# Machine-learning estimates for real and hypothetical materials (not first-principles results)

When the (113) surface plane of VCr2Pd9 (P4/mmm, no. 123) is calculated with ML-r2SCAN meta-GGA, the vacuum work function is 4.77 eV. When non-crystalline Ge–As–Sb–Se (10 at.% Ge, 16 at.% As, 29 at.% Sb and 45 at.% Se) is calculated with ML-r²SCAN+rVV10 (remark: a learned potential made the glass), the elastic modulus is 21.6 GPa. When the (100) surface of GdAlSi (I41md) is calculated with ML-r2SCAN meta-GGA, the vacuum work function is 3.96 eV. When the PbTiO3/CaZrO3 heterojunction on a (001) SrGeO3 substrate is calculated with an ML model of a dielectric-dependent hybrid+SOC (remark: this method failed a lab check), the VBO (first layer − the second layer) is 1.53 eV. When orthorhombic BaNb2O6(010) on a tetragonal CuInS2(110) substrate is calculated with ML-r²SCAN+rVV10 with HSE06 band edges, the VBO (film − the substrate) is -2.97 eV. We ran ML-r2SCAN meta-GGA on the (110) surface plane of Sc2MoO6 (P42/mnm, no. 136) and found that its IP is 7.25 eV. We ran ML-r²SCAN+U and HSE06 on CeSCl (P4/nmm, no. 129) and found that its ε(0) is 16.1. When the (110) surface plane of Co2NiN (Pnma, no. 62) is calculated with ML-r2SCAN meta-GGA, the surface formation energy is 1.78 J m-2.